Estimates for ideal, clean interfaces

Calculations on Cu(001) in contact with Ti2N(110) (anti-rutile structure) with ML-r2SCAN+rVV10 (remark: this method has passed no lab check, and failed one on pairs that react) yield an interface separation energy of 3.3 J m⁻².

Calculations on Fd-3m LaNi2(111) on R-3m B6O(10-11) with ML-r2SCAN+rVV10 (remark: this method failed a lab check: work of separation) yield a work of separation per unit area of 3.9 J m⁻².

With ML-r2SCAN+rVV10, we obtain for Co(0001) (P63/mmc) grown on ScAl3(100) (Pm-3m) a work of separation per unit area of 3.8 J m⁻².

With ML-r2SCAN+rVV10, we obtain for ZrSi2(010) (Cmcm) grown on TaSi2(10-10) (P6422) a work of separation per unit area of 3.4 J m⁻².

Calculations on Cd(10-11) (P63/mmc) grown on La(0001) (P63/mmc) with ML-r2SCAN+rVV10 yield a work of separation per unit area of 2 J m⁻².

With ML-r2SCAN+rVV10, we obtain for P6222 NbSi2(10-10) on P41212 Ti5Si4(101) a work of separation per unit area of 3.6 J m⁻².

Calculations on Rh(001) in contact with ZnTiO3(10−14) (ilmenite structure) with ML-r2SCAN+rVV10 (remark: this method failed a lab check: a work of adhesion's change between two substrates) yield an interface separation energy of 1.6 J m⁻².

Calculations on P-6m2 TaN(10-10) on P63/mmc C(0001) with ML-r2SCAN+rVV10 yield a work of separation per unit area of 0.5 J m⁻².